According to ML-r2SCAN, Al7Ta3O3 [#162] has an average linear thermal expansion coefficient at 300 K of 8.6 ppm/K.
According to ML-r2SCAN, Fe2SrO6 [#162] has an average linear thermal expansion coefficient at 300 K of 6.0 ppm/K.
At the ML-r²SCAN, quasi-harmonic to first order level, Ga2Co6N [#225] shows a r2SCAN-calculated average linear thermal expansivity at T = 300 K of 13.4 ppm/K.
According to ML-r2SCAN, InZrN [#62] has an average linear thermal expansion coefficient at 300 K of 11.0 ppm/K.
According to ML-r²SCAN, quasi-harmonic to first order, AlLaS3 [#62] has a r2SCAN-calculated average linear thermal expansivity at T = 300 K of 11.6 ppm/K.
According to ML-r²SCAN, quasi-harmonic to first order, ZrInFe8Tc2 [Cm] has a r2SCAN-calculated average linear thermal expansivity at T = 300 K of 9.7 ppm/K.
According to ML-r2SCAN, TiHfSb [#139] has an average linear thermal expansion coefficient at 300 K of 8.4 ppm/K.
At the ML-r2SCAN level, eta-Ni2Ti4N shows an average linear thermal expansion coefficient at 300 K of 8.0 ppm/K.
According to ML-r²SCAN, quasi-harmonic to first order, Ga3LaHgO7 [#35] has a r2SCAN-calculated average linear thermal expansivity at T = 300 K of 5.9 ppm/K.
According to ML-r²SCAN, quasi-harmonic to first order, NaLiC2 [P6/mmm] has a r2SCAN-calculated average linear thermal expansivity at T = 300 K of 30.5 ppm/K.
At the ML-r²SCAN, quasi-harmonic to first order level, Sr2Ag3InSn4 [P-4m2] shows a r2SCAN-calculated average linear thermal expansivity at T = 300 K of 17.2 ppm/K.
According to ML-r²SCAN, quasi-harmonic to first order, Hf4La2Sr3B6O22 [#194] has a r2SCAN-calculated average linear thermal expansivity at T = 300 K of 6.7 ppm/K.
According to ML-r²SCAN, quasi-harmonic to first order, SnAlCa [#194] has a r2SCAN-calculated average linear thermal expansivity at T = 300 K of 14.6 ppm/K.
At the ML-r2SCAN level, In5As4P [#5] shows an average linear thermal expansion coefficient at 300 K of 5.3 ppm/K.
At the ML-r²SCAN, quasi-harmonic to first order level, V3MnSbN2O15 [#2] shows a r2SCAN-calculated average linear thermal expansivity at T = 300 K of 13.3 ppm/K.
According to ML-r²SCAN, quasi-harmonic to first order, SmMo2B2 [I4/mmm] has a r2SCAN-calculated average linear thermal expansivity at T = 300 K of 6.2 ppm/K.
According to ML-r²SCAN+rVV10, ScSb [Fm-3m] has an average linear thermal expansion coefficient at 300 K of 10.6 ppm/K.
According to ML-r2SCAN, AlAcO3 [#62] has an average linear thermal expansion coefficient at 300 K of 8.4 ppm/K.
According to ML-r²SCAN, quasi-harmonic to first order, GaRhRuCr [#216] has a r2SCAN-calculated average linear thermal expansivity at T = 300 K of 8.1 ppm/K.
According to ML-r²SCAN, quasi-harmonic to first order, LuBO3 [P21/c] has a r2SCAN-calculated average linear thermal expansivity at T = 300 K of 6.2 ppm/K.
According to ML-r²SCAN+rVV10, quasi-harmonic to first order, BiNi2Hf2 [#127] has a r2SCAN-calculated average linear thermal expansivity at T = 300 K of 10.4 ppm/K.
According to ML-r²SCAN, quasi-harmonic to first order, dicobalt germanide (Co2Ge) [#140] has a r2SCAN-calculated average linear thermal expansivity at T = 300 K of 15.8 ppm/K.
At the ML-r2SCAN level, C7H6Cl2N2O [P21/c] shows an average linear thermal expansion coefficient at 300 K of 22.4 ppm/K.
According to ML-r²SCAN, quasi-harmonic to first order, Au3CuSi8 [#221] has a r2SCAN-calculated average linear thermal expansivity at T = 300 K of 9.8 ppm/K.
At the ML-r²SCAN, quasi-harmonic to first order level, Ta4HfN5 [#194] shows a r2SCAN-calculated average linear thermal expansivity at T = 300 K of 5.1 ppm/K.
At the ML-r²SCAN, quasi-harmonic to first order level, Hf7Si [#12] shows a r2SCAN-calculated average linear thermal expansivity at T = 300 K of 7.3 ppm/K.
At the ML-r2SCAN level, Bi2B4O9 [#55] shows an average linear thermal expansion coefficient at 300 K of 5.2 ppm/K.
According to ML-r²SCAN, quasi-harmonic to first order, Zr2SrO5 [#70] has a r2SCAN-calculated average linear thermal expansivity at T = 300 K of 7.1 ppm/K.
According to ML-r²SCAN, quasi-harmonic to first order, Au4CuBaF16 [#9] has a r2SCAN-calculated average linear thermal expansivity at T = 300 K of 19.9 ppm/K.
According to ML-r2SCAN, Ta3GaC2 [P63/mmc] has an average linear thermal expansion coefficient at 300 K of 6.1 ppm/K.
According to ML-r²SCAN, quasi-harmonic to first order, Mn2SiC2 [#139] has a r2SCAN-calculated average linear thermal expansivity at T = 300 K of 7.8 ppm/K.
At the ML-r²SCAN, quasi-harmonic to first order level, Na2Ta2V2O9 [P-3c1] shows a r2SCAN-calculated average linear thermal expansivity at T = 300 K of 9.3 ppm/K.